Estimates from a network trained on simulations for real and hypothetical materials (not first-principles results).

1. CoGaLiNb (F-43m): ML-r²SCAN high-frequency dielectric constant ε_∞ 25.8
2. CsCuS₂ (Cmcm): ML-r²SCAN high-frequency dielectric constant ε_∞ 4.81
3. Al₄As₄MgS (I4₁/amd): ML-HSE06, on the structure from r²SCAN HSE06 electronic dielectric constant 6.96
4. Cd₁₄K₃Mg₂P₆Sb₁₁ (C2/c): ML-HSE06 high-frequency dielectric constant ε_∞ 12.2
5. O₁₁P₂Te₂ (Pnma): ML-r²SCAN+U high-frequency dielectric constant ε_∞ 3.23
6. Ag2(NO3)Br (Pnma): ML-HSE06 high-frequency dielectric constant ε_∞ 3.59
7. BaCa₃O₁₂Ti₄ (P4/mmm): ML-HSE06 high-frequency dielectric constant ε_∞ 5.11
8. MgSe₂Zn (P4₃2₁2): ML-HSE06 high-frequency dielectric constant ε_∞ 5.00